Properties predicted by machine learning for known or invented materials:

Compound, Theory, Remark, Change in threshold voltage [V]
amorphous SiO2/HfO2 gate stack with 3.6×10¹⁴ cations/cm² in its 50% Ce–50% Yb oxide dipole layer, ML-DFT-r2SCAN, a learned potential made the glass; this method failed a lab check; the HfO2 is largely crystalline, -0.345